Output of a DFT surrogate for materials that may not exist (not simulated directly)

compound, space group, case, theory, result
Fe4Rh15Si, #123, -, ML-DFT-r2SCAN, size of the spin polarisation at Fermi level 0.6 %
Y6Ni3F, #4, -, ML-DFT-r2SCAN, resistivity times mean free path along best axis 28.1 ×10⁻¹⁶ Ω m²
WRu3, #59, -, ML-DFT-r2SCAN, rms Fermi velocity 3.96 ×10⁵ m/s
YCo2B2C, I4/mmm, "neutral B vacancy, B-rich", ML-DFT-r2SCAN, unrelaxed formation energy 3.00 eV